SbHf electrode on a-SiO₂ | ML-r²SCAN (remark: a learned potential made the glass; this method failed a lab check) | eWF 4.28 eV
Mn5TeH20C16O32 [P-1] | ML-r²SCAN+U+rVV10 | hole effective mass mp* 13.5 m0
AlZnSbTe [R3m, No. 160], C substitutional on Al (C_{Al}), under the most favorable growth conditions for the defect | ML-r²SCAN+rVV10 with HSE06 band edges (remark: further charges may be stable) | energy of defect formation with the Fermi level at the gap centre 3.35 eV
CuNb₅B₃ [Pmc2₁, No. 26] | ML-r²SCAN | unscreened plasma frequency 3.11 eV
Be₃Bi₂Cl₁₂ [Amm2, No. 38] | ML-HSE | predicted electronic band gap 4.49 eV
TiAl3 on Ge(111) | ML-r²SCAN | γ_int 1.00 J m-2
CdRaSbF [P4/nmm, No. 129] | ML-r²SCAN+rVV10 | ΔEf -1.98 eV per atom
Ca₀.₅Sr₀.₅ZrO₃/LaAlO₃ heterojunction, strained to KTaO₃ (001) | an ML model of a dielectric-dependent hybrid with spin–orbit coupling (remark: this method failed a lab check) | band offset CBM(LaAlO₃) − CBM(Sr₀.₅Ca₀.₅ZrO₃) -0.24 eV